Estimates for ideal, clean interfaces

nickel carbide (01-12)/CaAg(010) / surrogate r2SCAN+rVV10 / work of separation 2.92 J m-2